ML-r²SCAN+rVV10 gives Ba2Sb [R-3m] an A$_U$ of 2.33.
ML-r2SCAN gives Ti$_6$CoBi$_2$ [P$\bar{6}$2m] an A$_U$ of 0.187.
ML-r2SCAN gives Mg$_2$Pt$_4$Ge [P4/mmm] an A$_U$ of 0.53.
ML-r²SCAN+rVV10 predicts that MnPTe$_4$ [I4/mcm] has an A$_U$ of 1.21.
ML-r2SCAN predicts that Ba$_5$In$_3$Ga$_2$Sn [P$\bar{6}$m2] has an A$_U$ of 0.103.
ML-r2SCAN gives Ti$_3$V$_2$As$_3$ [P6$_3$/mcm] an A$_U$ of 0.43.
ML-r2SCAN gives CaMg$_5$FePd$_3$ [P6mm] an A$_U$ of 0.238.
ML-r2SCAN gives Ba2ZnFePt6Au [P4/mmm] an A$_U$ of 1.01.
ML-r2SCAN gives ZrNi$_6$Al$_6$ [Immm] an A$_U$ of 0.273.
ML-r²SCAN+rVV10 predicts that CrSn$_4$Se$_8$ [R$\bar{3}$m] has an A$_U$ of 0.72.
ML-r²SCAN+rVV10 gives Si2SeS3 [Cm] an A$_U$ of 15.3.
ML-r²SCAN+U predicts that Ba$_3$Sr$_5$Co$_7$Ni$_2$F$_{34}$ [P$\bar{3}$1c] has an A$_U$ of 0.278.
ML-r2SCAN gives YAlSi [Cmcm] an A$_U$ of 0.29.
ML-r2SCAN predicts that Zr$_3$Nb$_2$Al [Cmmm] has an A$_U$ of 0.87.
ML-r2SCAN gives Dy$_{32}$Zn$_{20}$SeS$_3$ [I$\bar{4}$] an A$_U$ of 0.187.
ML-r²SCAN+rVV10 gives ordered Sn$_{0.25}$Ge$_{0.75}$S [R3m] an A$_U$ of 2.34.
ML-r²SCAN+rVV10 gives Ti5S8 [Pm] an A$_U$ of 0.63.
ML-r2SCAN gives Ba$_2$Mg$_4$PtGa$_3$ [P$\bar{4}$m2] an A$_U$ of 0.60.
ML-r2SCAN gives Sr$_5$Nb$_8$O$_{24}$ [Pm$\bar{3}$m] an A$_U$ of 0.54.
ML-r2SCAN predicts that LaY$_2$Rh [Pnma] has an A$_U$ of 0.30.
ML-r2SCAN predicts that Th$_5$Si$_2$Ge [I4/mcm] has an A$_U$ of 0.29.
ML-r2SCAN predicts that YSc$_5$Fe$_4$Ni$_7$Pt$_5$ [P4/mmm] has an A$_U$ of 0.60.
ML-r2SCAN predicts that ZrNb$_7$ [I4/mmm] has an A$_U$ of 3.5.
ML-r2SCAN gives YbTa$_3$V$_6$Ag$_9$Pt [I$\bar{4}$m2] an A$_U$ of 0.63.
ML-r2SCAN predicts that Zr3TiAg8S12 [I4122] has an A$_U$ of 1.67.
ML-r2SCAN gives Y5Au3Ga17 [I4mm] an A$_U$ of 0.38.
ML-r2SCAN predicts that Y$_8$AuSe$_4$S$_3$ [R$\bar{3}$m] has an A$_U$ of 1.34.
ML-r2SCAN gives cobalt phosphoselenide (CoPSe) [Pca2$_1$] an A$_U$ of 0.217.
ML-r2SCAN predicts that ThRh$_2$In [P6$_3$/mmc] has an A$_U$ of 0.159.
ML-r²SCAN+rVV10 gives C$_{24}$H$_{34}$Br$_2$O$_2$Pd$_2$ [P$\bar{1}$] an A$_U$ of 2.54.
ML-r²SCAN+rVV10 predicts that BePtSe11Ti5 [P3m1] has an A$_U$ of 0.64.
ML-r2SCAN gives Ba$_6$Sc$_9$InAg$_3$Pt$_5$ [R$\bar{3}$m] an A$_U$ of 0.54.